formula	symmetry	theory	B/G ratio
VWIr	Cmcm	ML-r2SCAN meta-GGA	2.20